Rough figures, taken from calculations and perturbed at random

Compound	Space group	Case	Theory	Remark	Result
α-Al2O3	-	Ca_Al-F_O pair	approximate HSE06	-	binding energy (positive if they attract) (Ca_Al(0) + F_O(+1) → Ca_Al–F_O(+1)) 0.28 eV
polar orthorhombic HfO2	-	Ta-on-Hf substitution paired with the La_Hf substitutional defect at nearest-neighbour distance	approximate HSE06	the host may rearrange around La_Hf–Ta_Hf(+2); the host may rearrange around La_Hf(+1)	binding energy of the complex formed via La_Hf(+1) + Ta_Hf(+1) → La_Hf–Ta_Hf(+2) 0.06 eV
Hf0.5Zr0.5O2 in hafnia's polar orthorhombic form, with Hf and Zr in alternate (001) planes	-	substitutional Sr on the Hf site with Ti at a site normally held by Hf as its nearest neighbour	approximate HSE06	-	binding energy of the complex formed via Sr_Hf(-2) + Ti_Hf(0) → Sr_Hf–Ti_Hf(-2) 0.18 eV
bulk hexagonal BN	-	nearest-neighbour configuration of a vacant B site and the N_B substitutional defect	approximate HSE06	the host may rearrange around N_B–v_B(-3); N_B–v_B(-3) may not be converged; v_B(-3) may not be converged; v_B can rearrange into a lower defect	binding energy of the complex formed via N_B(0) + v_B(-3) → N_B–v_B(-3) 0.98 eV
wurtzite GaN	-	complex of substitutional tin on the gallium sublattice and zinc substituting for gallium	approximate HSE06	-	binding energy at E_F = mid-gap 0.85 eV
α-quartz SiO2	-	nearest-neighbor pair of Sn replacing a Si atom and C at an O site	approximate HSE06	-	binding energy with pair and constituents neutral 0.34 eV
diamond (C)	-	Sn-on-C substitution directly beside an empty C lattice site	approximate HSE06	-	complex binding energy with E_F at mid-gap 9.39 eV
4H-SiC	-	native carbon interstitial paired with a vanadium substitutional on silicon	approximate HSE06	-	association energy for vanadium_Si⁺ + C_i²⁺ ⇌ (vanadium_Si-C_i)³⁺ (positive if bound) 0.74 eV
zinc-blende GaAs	-	complex of a Be atom occupying a Ga site and a missing As atom	approximate HSE06	v_As can rearrange into a lower defect	binding energy for Be_Ga(-1) + v_As(+1) → Be_Ga–v_As(0) 0.36 eV
zinc-blende SiGe	F-43m	complex of a single B atom replacing Si and one O atom in an interstitial position at nearest-neighbour separation, an ordered alloy	approximate HSE06	B_Si(-1) can rearrange into a lower defect	binding energy (positive if they attract) (B_Si(-1) + O_i(0) → B_Si–O_i(-1)) 0.13 eV
ZnTe	F-43m	single N atom replacing Te adjacent to H at an interstitial site	approximate HSE06	-	binding energy (Fermi level at the valence band's top) 2.49 eV
antiferrodistortive SrTiO3	-	one F atom in place of a host O atom and H at an interstitial site side by side	approximate HSE06	sensitive to the host's soft mode; the perfect host can distort, which the reference lacks	binding energy (positive if they attract) (Fermi level at mid-gap) -0.24 eV
wurtzite ZnO	-	vacant O site in the first coordination shell of a vacant Zn site	approximate HSE06	-	fixed-charge binding energy (q = 0) 3.16 eV
wurtzite AlN	-	complex of substitutional boron on the aluminum sublattice and beryllium replacing an aluminum atom	approximate HSE06	the host may rearrange around B_Al–Be_Al(+1)	equilibrium binding energy at the valence band's top 0.28 eV
Si2N2O	Cmc21	Al_Si-V_N pair	approximate HSE06	Al_Si–v_N can rearrange into a lower defect; v_N can rearrange into a lower defect	binding energy (Fermi level at the conduction band's bottom) -0.69 eV
silicon	-	complex of Zn at a Si site and a Fe atom at an interstitial site	approximate HSE06	-	binding energy of the -1 complex 1.6 eV